Throughout this document, values are a machine-learned model's estimates of what the named functional would produce, not calculations or measurements. Some random noise has been added.

With the ML-predicted r2SCAN functional, the interface segregation energy for the palladium interstitial at the buried interface of scandium-covered SiGe(100) (remark: an idealized interface) works out to about -1.2 eV.
Turning to the silver interstitial at the interface between ScIr and silicon(111) (remark: an idealized interface), the ML-predicted r2SCAN best-site segregation energy (interface minus semiconductor interior) amounts to about -2.09 eV.
In the ML-predicted r2SCAN description of a single tantalum interstitial at the silicon(110) face beneath a layer of nickel triphosphide (remark: an idealized interface), the interface segregation energy (lowest-energy interface site minus semiconductor bulk site) is -2.1 eV.
With ML-predicted r2SCAN, the segregation energy for a single nitrogen interstitial at the interface of calcium on silicon(100) (remark: an idealized interface) is -2.6 eV.
For a system consisting of silver at an interstitial site at the Ta$_{0.7}$Ga$_{0.3}$O$_{2.2}$/silicon(100) interface (remark: an idealized interface; a learned potential made the glass), the ML-predicted r2SCAN bulk-to-interface segregation energy is about -0.8 eV.
Evaluating the bulk-to-interface segregation energy for substitutional arsenic at the interface between YPt$_2$ and silicon(110) (remark: an idealized interface) with ML-predicted r2SCAN gives -0.6 eV.
With exchange and correlation described by ML-predicted r2SCAN, the interfacial dopant segregation energy for one magnesium atom in place of a host Si atom at an interface site in the nickel germanide/silicon(111) stack (remark: an idealized interface) is -2.3 eV.
ML-predicted r2SCAN best-site segregation energy (interface minus semiconductor interior) for antimony on a host lattice site where ScGa meets SiGe(100) (remark: an idealized interface): about -0.1 eV.
Using ML-predicted r2SCAN, we find that the segregation energy (energy change on moving the dopant from inside the semiconductor to its most stable interface site) for an interface between HfIr$_3$ (relaxed from COD 1522740) and SiGe(110) containing sulfur occupying one Si site (remark: an idealized interface) is -2.3 eV.
Checked the ML-predicted r2SCAN energy of segregation (dopant at the optimal interface site minus dopant in the semiconductor) for the nitrogen-on-Si substitution sitting between the calcium monosilicide (CrB type) film and the SiGe(100) surface (remark: an idealized interface) and got about -1.72 eV.
According to ML-predicted r2SCAN, the segregation energy (negative when the best interface site is more stable than a site inside the semiconductor) for the tungsten digermanide (MoSi2 type)/silicon(100) heterointerface hosting substitutional beryllium on the Si site (remark: an idealized interface) equals -1.4 eV.
In the ML-predicted r2SCAN description of interstitial chlorine at the plane of contact between Nb$_3$Ga (relaxed from COD 1522559) and germanium(110) (remark: an idealized interface), the interface segregation energy (referenced to the dopant inside the semiconductor, negative if the best interface site attracts it) is -2.30 eV.
If ML-predicted r2SCAN is used for boron on the Ge sublattice at the interface that germanium(100) forms with Y$_3$Si$_5$ (remark: an idealized interface), the resulting interfacial segregation energy is -0.5 eV.
The predicted segregation energy (minimum dopant energy over interface sites minus its energy within the semiconductor) for tellurium occupying one Ge site where YCu$_2$ meets germanium(100) (remark: an idealized interface), using ML-predicted r2SCAN, is about -3.1 eV.
